Machine-learning estimates, not calculations

cuprite cuprous oxide [Pn-3m], interstitial Fe diffusion, neutral / ML-r2SCAN meta-GGA / migration barrier 0.32 eV